Output of a DFT surrogate for materials that may not exist

Calculations on Ag$_2$RaGeSe$_3$S (space group No. 156) with ML-r2SCAN+rVV10 shifted to the HSE06 gap yield a long-wavelength birefringence of 0.172.